# Neural-network predictions for real and hypothetical materials (not first-principles results)

Formula & Method & Remark & Result \\
\hline
P-3m1 Nd2O2S(0001) on Fm-3m Na2Se(111), fit 2 & ML-r2SCAN+rVV10 with HSE06 band edges & 4f levels left out & valence band offset E$_v$(Nd$_2$O$_2$S) − E$_v$(Na$_2$Se) -0.55 eV \\
Zr$_2$N$_2$S (0001) (P6$_3$/mmc)/gallium oxide (100) (C2/m) stack & ML-r2SCAN+rVV10 with HSE06 band edges & - & valence band offset E$_v$(Zr$_2$N$_2$S) − E$_v$(Ga$_2$O$_3$) 2.48 eV \\
I-43d Bi4Ge3O12(110) on I4/mmm Ba2ZrO4(001) & ML-r2SCAN+rVV10 with HSE06 band edges & - & valence band offset E$_v$(Bi$_4$Ge$_3$O$_{12}$) − E$_v$(Ba$_2$ZrO$_4$) -0.50 eV \\
rubidium chloride (100) (Fm$\bar{3}$m)/carbon (100) (Fd$\bar{3}$m) stack & ML-r2SCAN+rVV10 with HSE06 band edges & - & valence band offset E$_v$(RbCl) − E$_v$(C) -0.58 eV \\
cesium zirconium chloride (111) (Fm$\bar{3}$m)/strontium metaniobate (101) (P2$_1$/c) stack & ML-r2SCAN+rVV10 with HSE06 band edges & - & valence band offset E$_v$(Cs$_2$ZrCl$_6$) − E$_v$(SrNb$_2$O$_6$) -0.35 eV \\
manganese selenide (100) (Fm$\bar{3}$m)/magnesium metagermanate (110) (C2/c) stack & ML-r2SCAN+rVV10 with HSE06 band edges & - & valence band offset E$_v$(MnSe) − E$_v$(MgGeO$_3$) 3.57 eV \\
strontium fluoride (111) (Fm$\bar{3}$m)/KInTe$_2$ (100) (I4/mcm) stack, coincidence cell 2 & ML-r2SCAN+rVV10 with HSE06 band edges & - & valence band offset E$_v$(SrF$_2$) − E$_v$(KInTe$_2$) -4.29 eV \\
ruthenium diphosphide (101) (Pnnm)/carbon (100) (Fd$\bar{3}$m) stack & ML-r2SCAN+rVV10 with HSE06 band edges & - & valence band offset E$_v$(RuP$_2$) − E$_v$(C) 0.48 eV \\
lead selenide (100) (Fm$\bar{3}$m)/silicon (110) (Fd$\bar{3}$m) stack, coincidence cell 2 & ML-r2SCAN+rVV10 with HSE06 band edges & - & valence band offset E$_v$(PbSe) − E$_v$(Si) 0.20 eV \\
P63mc ZnS(0001)A [4H polytype] on I4/mmm Ca4Bi2O(001), fit 2 & ML-r2SCAN+rVV10 with HSE06 band edges & - & valence band offset E$_v$(ZnS) − E$_v$(Ca$_4$Bi$_2$O) -2.40 eV \\
RbHoO$_2$ (10$\bar{1}$4) (R$\bar{3}$m)/Hf$_2$N$_2$S (0001) (P$\bar{3}$m1) stack & ML-r2SCAN+rVV10 with HSE06 band edges & 4f levels left out & valence band offset E$_v$(RbHoO$_2$) − E$_v$(Hf$_2$N$_2$S) -2.04 eV \\
aluminum fluoride (10$\bar{1}$4) (R$\bar{3}$c)/copper aluminum disulfide (101) (I$\bar{4}$2d) stack & ML-r2SCAN+rVV10 with HSE06 band edges & - & valence band offset E$_v$(AlF$_3$) − E$_v$(CuAlS$_2$) -6.58 eV \\
tin telluride (100) (Fm$\bar{3}$m)/Ba$_3$Nb$_2$O$_8$ (0001) (R$\bar{3}$m) stack & ML-r2SCAN+rVV10 with HSE06 band edges & - & valence band offset E$_v$(SnTe) − E$_v$(Ba$_3$Nb$_2$O$_8$) 2.99 eV \\
strontium zirconate (110) (Pm$\bar{3}$m)/CaMg$_2$As$_2$ (0001) (P$\bar{3}$m1) stack & ML-r2SCAN+rVV10 with HSE06 band edges & - & valence band offset E$_v$(SrZrO$_3$) − E$_v$(CaMg$_2$As$_2$) -3.40 eV \\
sodium oxide (110) (Fm$\bar{3}$m)/calcium metaantimonate (10$\bar{1}$1) (P$\bar{3}$1m) stack & ML-r2SCAN+rVV10 with HSE06 band edges & - & valence band offset E$_v$(Na$_2$O) − E$_v$(CaSb$_2$O$_6$) 2.00 eV \\
titanium dioxide (100) (P4$_2$/mnm)/platinum tetrafluoride (100) (Fdd2) stack & ML-r2SCAN+rVV10 with HSE06 band edges & - & valence band offset E$_v$(TiO$_2$) − E$_v$(PtF$_4$) 0.24 eV \\